Surrogate-model predictions

Task: estimate the ML-predicted r2SCAN+rVV10 result for Fd-3m LuRh2(110) on Fd-3m LiZn(110).
Answer: work of separation (WoS) 3.04 J m-2

Task: estimate the ML-predicted r2SCAN+rVV10 result for cubic ErSb(100) on trigonal Ag2F(01-11).
Answer: work of separation (WoS) 1.51 J m-2

Task: estimate the ML-predicted r2SCAN+rVV10 result for cubic ZnGa2O4(100) on tetragonal BaTe3(001).
Answer: work of separation (WoS) 1.31 J m-2

Task: estimate the ML-predicted r2SCAN+rVV10 result for I41md NbP(001) on P-3m1 MgAl2C2(10-11) (remark: this method failed a lab check: work of separation).
Answer: work of separation (WoS) 3.05 J m-2

Q: What does ML-predicted r2SCAN+rVV10 give for orthorhombic perovskite NaMgF3(001) on skutterudite IrSb3(110)?
A: The work of separation (WoS) is 0.4 J m-2.

Q: What does ML-predicted r2SCAN+rVV10 give for hexagonal NbB2(10-11) on rhombohedral Fe2O3(0001) (remark: this method failed a lab check: work of separation)?
A: The work of separation (WoS) is 1.75 J m-2.

Q: What does ML-predicted r2SCAN+rVV10 give for hexagonal LaZn5(0001) on cubic Na2Se(111) (remark: this method failed a lab check: work of separation)?
A: The work of separation (WoS) is 0.68 J m-2.

Task: estimate the ML-predicted r2SCAN+rVV10 result for P-6m2 TaN(10-10) on Fm-3m ThSe(100).
Answer: work of separation (WoS) 2.33 J m-2